Surrogate-model predictions for known or invented materials (not calculations)

When the a-SiO2/a-HfO2 interface with Sr–W oxide interlayer (cation ratio 75:25) is calculated with ML-DFT (r2SCAN) (remark: a learned potential made the glass; this method failed a lab check; the HfO2 is largely crystalline), the threshold shift is -0.915 V.
We ran ML-r2SCAN+rVV10 on orthorhombic BaLaZnAmO5 in Fmmm, No. 69 and found that its energy of formation is -2.99 eV/atom.
We ran ML-DFT (r2SCAN) on monoclinic CoTa17N9 in Cm, No. 8 and found that its bulk modulus is 298 GPa.
When tetragonal NdOBr(001) on a tetragonal InGaSb2(001) [zincblende (100)] substrate is calculated with ML-r2SCAN+rVV10 (remark: this method failed a lab check), the work of separation is 0.26 J/m².
When SrLaIrAl in Amm2 is calculated with ML-DFT (r2SCAN), the plasma frequency is 3.07 eV.
When single-layer MoSe2/Nb2CS2 is calculated with ML-r2SCAN+rVV10 with HSE06 band edges (remark: this method failed a lab check), the electron barrier is 1.64 eV.
We ran ML-r2SCAN+rVV10 on triclinic Pt9H13Cl3S2O in P-1, No. 2 and found that its mean electron mass is 1.09 m_e.
When trigonal CoGe2F6 in P-3, No. 147 is calculated with ML-HSE06, on the structure from r2SCAN, the electronic permittivity in HSE06 is 2.63.
We ran ML-r2SCAN with HSE06 band edges on a film of Mg2La on Si(001), with segregated W (remark: this method failed a lab check) and found that its electron barrier is 0.26 eV.
When amorphous La56Ti24Si20 oxide is calculated with ML-hybrid DFT (HSE06) (remark: a learned potential made the glass), the predicted gap with tail states is 4.90 eV.
We ran ML-r2SCAN+rVV10 with HSE06 band edges on Pnnm CuSe2(010) on Pcca BiGaO3(001) (remark: this method failed a lab check) and found that its electron barrier is 0.92 eV.
When V4GaAl in Cmmm is calculated with ML-DFT (r2SCAN), the energy of formation is -0.26 eV/atom.
When amorphous Al0.59B0.27Ta0.14O1.113N0.351 is calculated with ML-r2SCAN with HSE06's shift (remark: a learned potential made the glass; this method failed a lab check), the predicted Tauc gap is 4.35 eV.
We ran ML-DFT (r2SCAN) on Sr as a dilute alloying solute in hexagonal Zr in P63/mmc, No. 194 and found that its heat of solution from its element is 1.94 eV.
When amorphous Nb45Ge14Se41 is calculated with ML-r2SCAN with HSE06's shift (remark: a learned potential made the glass; this method failed a lab check), the predicted Tauc gap is 2.12 eV.
When the (010) surface of BaMnV2O7 in P21/c (from the bulk band edges) is calculated with ML-hybrid DFT (HSE06), the ionization energy is 6.42 eV.
When chromium incorporated on the zirconium sublattice in orthorhombic PbZrO3 in Pbam, No. 55 is calculated with an ML model of the study of a defect (r2SCAN, against HSE06's band edges) (remark: further charges may be stable), the defect's formation energy in mid-gap, under the growth that favours it is 0.21 eV.
When a neutral rhenium vacancy in hexagonal Re2B in P63/mmc, No. 194 (Re-rich) is calculated with ML-DFT (r2SCAN), the defect formation energy is 2.78 eV.
We ran ML-r2SCAN with HSE06 band edges on a silicon vacancy in orthorhombic Cd2SiO4 in Pnma, No. 62 (in the growth that favours it most) (remark: further charges may be stable) and found that its formation energy with Fermi level in mid gap is 5.79 eV.
When rhombohedral YbSc4Mn4Al2Ge8 in R-3m, No. 166 is calculated with ML-DFT (r2SCAN), the energy of formation is -0.58 eV/atom.
When RbHf2ZrNbN5 in P1 is calculated with ML-DFT (r2SCAN), the energy of formation is -1.52 eV/atom.
We ran ML-RPBE on the (010) surface plane of orthorhombic La2CuGa3 in Fmmm, No. 69 and found that its adsorption energy of O by RPBE is -2.09 eV.
When ZnF2 in P42/mnm is calculated with ML-r2SCAN+U, the mean electron mass is 0.43 m_e.
We ran ML-r2SCAN with hybrid band edges on a Hf0.7Al0.3O1.35N0.34/4H-SiC gate stack (remark: a learned potential made the glass; this method failed a lab check) and found that its electron barrier is 0.53 eV.
When a fcc Cu(110) contact on tetragonal Ba2SnO4(001) is calculated with ML-r2SCAN+rVV10 with HSE06 band edges (remark: this method failed a lab check), the electron barrier is 1.12 eV.
We ran ML-DFT (r2SCAN) on BaSr7In6Ir4 in P-1 and found that its energy of formation is -0.46 eV/atom.
We ran ML-r2SCAN+rVV10 with HSE06 band edges on a TiSi2(021) [Cmcm] contact on cubic Y2S3(110) (remark: this method failed a lab check) and found that its electron barrier is 0.65 eV.
We ran ML-r2SCAN+U on ZnTiSnO4 in Imma (remark: without LO-TO splitting) and found that its top optical phonon is 637 cm-1.
We ran ML-DFT (r2SCAN) on the (01-12) surface plane of rhombohedral Ir2Ni3P in R-3m, No. 166 and found that its surface energy is 2.04 J/m2.
When N on Se's site in MgZnSe2 in Pmn21 is calculated with an ML model of the study of a defect (r2SCAN+rVV10, against HSE06's band edges) (remark: further charges may be stable), the defect's formation energy in mid-gap, under the growth that favours it is 1.51 eV.
We ran ML-r2SCAN+rVV10 on orthorhombic Sr7Cu8VO16 in Imm2, No. 44 and found that its energy of formation is -1.98 eV/atom.
When hexagonal HfTa2 in P63/mmc, No. 194 is calculated with ML-DFT (r2SCAN), the plasma frequency is 3.33 eV.